Estimates, from a fitted model

For each compound: ML-estimated thermal conductivity k [W m⁻¹ K⁻¹]; ML-estimated bulk modulus B [GPa]; ML-estimated energy of formation [eV/atom]
Fe3SnTe2 = 5.2 41.1 -0.14
Gd0.67Tb0.33CrO3 = 3.0 199 -3.18
NdPbO3 = 1.6 121 -2.44
Tl3SbSe4 = 0.36 20.1 -0.30
CrGeO3 = 8 131 -2.08
Ca2.958Mn0.003Fe0.0792Sc0.0198Al1.94Si3O12 = 7.1 168 -3.41
KRb2I3 = 1.3 11.4 -1.70
RbPtSnS4F10 = 0.9 16.5 -1.83
Zr0.6Ti0.4CoSb = 12 132 -0.72
LiSi2 = 12 64 -0.12
Sc3InO6 = 9 183 -3.43
Er5Ge2Sb5 = 5.7 69 -0.93
InP0.99Sb0.01 = 34 69 -0.35
Er0.21Sc1.79Si2O7 = 6.3 174 -3.53
CdSc2O4 (space group Fd-3m, cubic) = 7.3 168 -3.19
Mg3Al2Ir3O12 = 6.0 185 -2.16
DyCr4Sb12 = 2.5 74 -0.21
HoRhSb = 10 115 -1.04
Zn0.16Hg0.84Te = 0.9 44.1 -0.21
BaLiCd3P3 = 2.2 52 -0.63
RbIn1.4Sc0.6AgSe4 = 0.53 28.2 -0.98
Ca4Br6O = 1.0 29.3 -2.54
Ti4NiSb4O15 = 1.3 86 -2.33
Li9SbSe6 = 1.2 31.4 -1.16